# Surrogate-model predictions for materials that may not exist (not simulated directly)

Crystal & Symmetry & Case & Functional & Remark & Result \\
\hline
nowackiite (Cu6Zn3As4S12) & - & point defect H_i, optimal growth conditions for forming the defect & ML-r2SCAN with HSE06 band edges & further charges may be stable & formation energy with the Fermi level at midgap 1.5 eV \\
TiVN2 & I4_1/amd & - & ML-r2SCAN & - & predicted electronic band gap 0.0 eV \\
TiAl (101) on a delafossite-type CuAlO2 (01−12) substrate & - & - & ML-r2SCAN+rVV10 with HSE06 band edges & - & electron Schottky barrier 1.7 eV \\
SrAgCuSe2 & C2/m & - & ML-DD-RSH-CAM with spin-orbit coupling & - & predicted electronic band gap 1.6 eV \\
YPt5Sn2 & Immm & (011) face & ML-r2SCAN & - & γ_surf 1.2 J m⁻² \\
YNi3S3 & R-3 & neutral Ni vacancy, Ni-rich & ML-r2SCAN & - & formation enthalpy 0.0 eV \\
Zn3(VO)2(PO4)4 & Fmm2 & - & ML-r2SCAN & - & predicted electronic band gap 2.0 eV \\
Cmc21 Bi2SiO5(110) on I4/mmm Ba2ZrO4(110) & - & - & ML-r2SCAN+rVV10 & this method failed a lab check & interfacial work of separation 1.3 J m⁻² \\
Co3GaTe2 & P63/mmc & - & ML-PBEsol & - & electron-phonon resistivity at 300 K 49 μΩ cm \\
CaMgSi2S8 & C2/m & - & ML-r2SCAN+rVV10 and HSE06 & - & ε∞ 4.7 \\
NbIr (110) contact on AlSb (110), lattice match 2 & - & - & ML-r2SCAN+rVV10 with HSE06 band edges & this method failed a lab check & electron Schottky barrier 0.9 eV \\
CsMg4SbTe3 & P2_1 & (112) face & ML-r2SCAN+rVV10 & - & ionization energy 4.6 eV \\